Source of all values: a machine-learned model estimating the named method's output, not calculations or measurements. Some random noise has been added.

For reference, the ML-predicted HSE06 binding energy for a complex of one vanadium atom in place of a host Si atom and substitutional In on the Ge site at nearest-neighbour separation in SiGe (F-43m) (remark: all defects neutral) is about 0.84 eV.
System: La occupying one Si site and one Al atom in place of a host Ge atom on neighbouring sites in SiGe (F-43m); functional: ML-predicted HSE06; complex binding energy (sum of the two neutral formation energies minus that of the neutral pair): 1.1 eV.
For the nearest-neighbour pair of a single Bi atom replacing Si and Ca substituting for Si in silicon (remark: all defects neutral), the pairwise binding energy at the ML-predicted HSE06 level of theory is about 2.13 eV.
The ML-predicted HSE06 pair binding strength (energy by which the neutral pair lies below its separate neutral constituents) for the Ta-on-Si substitution directly beside the Hf interstitial in silicon is 1.62 eV.
According to ML-predicted HSE06, the pair stabilization energy (energy saved by combining two neutral defects into a neutral complex) for a defect pair in SiGe with vanadium on the Si sublattice next to one Fe atom in place of a host Si atom equals about 0.9 eV.
As for Te on a host lattice site adjacent to one Ru atom in an interstitial position in Ge, the pair stabilization energy (energy saved by combining two neutral defects into a neutral complex) with ML-predicted HSE06 comes out at 1.00 eV.
Note on an interstitial Nb atom bound to a complex of one vacancy and two C on adjoining lattice sites in Si (Fd-3m): neutral-interstitial binding energy with ML-predicted HSE06 is 4.15 eV.
For a system consisting of a pair of adjacent defects in Si (Fd-3m) comprising the Al_i defect and Li at a site normally held by Si, the ML-predicted HSE06 pair binding strength (energy by which the neutral pair lies below its separate neutral constituents) is about 4.41 eV.
Property: neutral binding energy (referenced to the two isolated neutral defects, positive if pairing is favoured); system: the Au-on-Si substitution in the first coordination shell of Bi occupying one Si site in silicon; ML-predicted HSE06 value: about 1.7 eV.
ML-predicted HSE06 trap binding energy (last interstitial only, all species neutral, positive if trapped) for interstitial Hf attached to a cluster of four In substituted next to a vacancy in Si: 1.17 eV.
The ML-predicted HSE06 result for the interstitial detachment energy (cost of moving the added interstitial far from the cluster, all species neutral) of the complex formed when the O_i defect joins a cluster of four Bi substituted next to a vacancy in silicon is about 0.7 eV.
With exchange and correlation described by ML-predicted HSE06, the overall binding energy for the vacancy-dopant cluster In2Sn2V in germanium (remark: all defects neutral) is about 2.75 eV.
The ML-predicted HSE06 value of the neutral complex binding energy for the nearest-neighbour pair of an extra Ni atom between lattice sites and Li at a site normally held by Ge in SiGe is about 3.55 eV.
The pair dissociation energy (energy needed to split the neutral pair into isolated neutral defects) for a complex of substitutional Ru on the Ge site and a monovacancy at nearest-neighbour separation in germanium, according to ML-predicted HSE06, is 1.8 eV.
The ML-predicted HSE06 result for the incremental binding energy (separate cluster and interstitial minus the combined complex, all neutral) of interstitial Ru attached to a dopant-vacancy complex of composition Zn4V in Ge (Fd-3m) is 2.13 eV.
